Values estimated by a neural network for real and hypothetical materials (not simulated directly).

ML-HSE06+SOC run on germanium/GaAs0.4375P0.4375Sb0.125 heterojunction, coherently strained to (110)-oriented Si finished: predicted bandgap of Ge = 0.34 eV
ML-HSE06+SOC run on InGaP (In content 50%)/In0.625Ga0.375As0.5P0.5 heterojunction, coherently strained to (001)-oriented In0.625Al0.375As finished: predicted bandgap of In0.5Ga0.5P = 1.2 eV
ML-HSE06+SOC run on ZnSSe (Se content 68.75%)/silicon heterojunction, coherently strained to (110)-oriented Ge finished: predicted bandgap of ZnS0.3125Se0.6875 = 2.3 eV
ML-HSE06+SOC run on silicon/SiGe (Ge content 28.125%) heterojunction, coherently strained to (001)-oriented Ge0.9Sn0.1 finished: predicted bandgap of Si = 0.31 eV
ML-HSE06+SOC run on GaAs0.625Sb0.375/Zn0.6875Cd0.3125Se0.75Te0.25 on InP(001) finished: predicted bandgap of GaAs0.625Sb0.375 = 0.6 eV
ML-HSE06+SOC run on In0.4375Ga0.5625Sb/Al0.4375Ga0.5625Sb on Al0.75Ga0.25Sb(001) finished: predicted bandgap of In0.4375Ga0.5625Sb = 0.31 eV
ML-HSE06+SOC run on Si0.34375Ge0.65625/Si0.5Ge0.5 on Ge(001) finished: predicted bandgap of Si0.34375Ge0.65625 = 0.7 eV
ML-HSE06+SOC run on germanium/InAlAs (In content 31.25%) heterojunction, coherently strained to (001)-oriented Si0.5Ge0.5 finished: predicted bandgap of Ge = 0.7 eV